Estimates, from a fitted model

# ML-estimated Debye temperature [K]; ML-estimated total thermal conductivity [W/m·K]; ML-estimated volume per atom [Å³]; ML-estimated Young's modulus [GPa]
Zr2Ni0.2Fe0.8 (I4/mcm, #140) | 250 8.1 18.9 74
RuSe | 300 9.7 16.7 140
SrCo4Ge12 | 350 10.5 16.7 130
Lu0.8Sc0.2MnSi | 360 3.28 17.2 170
GeGa1.6Sn0.4 | 260 9.4 22 80
BaIn0.29Sn2.71 | 180 7.0 32 47
RbFe2Se2 | 200 1.28 23 46
Ru2FSi | 380 20.5 12.5 210
As2Pd5Pr (I4/mmm, #139) | 240 13.3 17.1 100
RbP14Se18O40 (P-6m2, #187) | 260 2.56 16.7 34
ClAu2Sn | 110 22.7 22 29
H3Au | 140 4.59 11.1 20
CoNi3O | 350 19.0 10.6 170
LaGe2Ru | 290 10.3 20 120
K4MgCo2F10 | 430 2.64 13.9 80
Mg0.9In0.1 | 330 54 23 51